Throughout this document, values are a machine-learned model's estimates of what the named functional would produce, not calculations or measurements. Some random noise has been added.

The ML-estimated r2SCAN+rVV10 functional places the relaxed separation work for the Sr(111)/N-ended Ta2N(-12-11) (ε-Fe2N structure) boundary decorated with 2.0e14 atoms/cm² of C (remark: this method has passed no lab check, and failed one on pairs that react) at 1.84 J/m2.
For vanadium at an interstitial site at the Si(001) face beneath a layer of Nb (remark: an idealized interface), the segregation energy expected from ML-estimated r2SCAN is -2.73 eV.
Estimated dopant segregation energy (positive if the dopant prefers the semiconductor interior to every interface site) for the Mo3Ga/Si(110) interface with Al substituting for Si (remark: an idealized interface) (ML-estimated r2SCAN): -1.76 eV.
Density functional theory with ML-estimated HSE06 puts the pair stabilization energy (energy saved by combining two neutral defects into a neutral complex) for an interstitial Cu atom and S at an interstitial site side by side in zinc-blende ZnSe at about 2.0 eV.
At the ML-estimated r2SCAN+rVV10 level, the work of adhesion (energy per area to part the interface into relaxed surfaces, leaving the impurity where the energy is lower) for an interface holding 9.7 B atoms per square nanometre between Al3Sc(111) and rhombohedral trifluoride-type AlF3(01-12) (remark: this method failed a lab check: a work of adhesion's change between two substrates) is 0.49 J/m².
The ML-estimated r2SCAN number for the relaxed work of adhesion of a film of RuAl(110) on ScB2(10-11) (aluminium diboride structure) with H at an areal density of 10.7 nm^-2 at the interface (remark: not checked against measurements) is 1.56 J/m2.
